Estimated by a model fitted to DFT

Compound & Method & Remark & Work of separation [J/m²] \\
\hline
P6322 Ni3N(0001) on P6222 NbSi2(0001) & ML-estimated r2SCAN+rVV10 & - & 4.8 \\
Mo$_{3}$Ga(110) (Pm$\bar{3}$n)/LaOF(100) (P4/nmm) interface & ML-estimated r2SCAN+rVV10 & this method failed a lab check: work of separation & 1.9 \\
P6/mmm MgB2(10-11) on Pnma Ni2Si(001) & ML-estimated r2SCAN+rVV10 & - & 3.1 \\
Na$_{2}$O(111) (Fm$\bar{3}$m)/BeS(110) (F$\bar{4}$3m) interface & ML-estimated r2SCAN+rVV10 & - & 0.3 \\
Ca$_{2}$SiO$_{4}$(010) (Pnma)/Cu$_{2}$SiS$_{3}$(010) (Cc) interface & ML-estimated r2SCAN+rVV10 & - & 1.2 \\
Fd-3m Ge(111) on R-3m RbYS2(0001) & ML-estimated r2SCAN+rVV10 & - & 0.3 \\
Immm Ti3B4(001) on Ibam V6Si5(011) & ML-estimated r2SCAN+rVV10 & - & 3.6 \\
CoB(001) (Pnma)/Co(10$\bar{1}$1) (P6$_{3}$/mmc) interface & ML-estimated r2SCAN+rVV10 & - & 4.4 \\
Fm-3m TaN(100) on I-42m Cu2HgGeS4(103) & ML-estimated r2SCAN+rVV10 & this method failed a lab check: work of separation & 1.6 \\
Fm-3m InTe(100) on Fm-3m TaC(100) & ML-estimated r2SCAN+rVV10 & - & 1.3 \\
Pnma Cr3C2(001) on C2/c Nb2O5(100) & ML-estimated r2SCAN+rVV10 & this method failed a lab check: work of separation & 2.7 \\
P-421m BaSe3(101) on R-3c TeO3(0001) & ML-estimated r2SCAN+rVV10 & - & 1.8 \\